Neural-network predictions for materials that may not exist:

With ML-r2SCAN meta-GGA, we obtain for Nb5GeSb2 in #140 a reflectance (650 nm) of 55.7 %. Calculations on BaRh3SnB in #63 with ML-r2SCAN meta-GGA yield a reflectance (650 nm) of 50.5 %.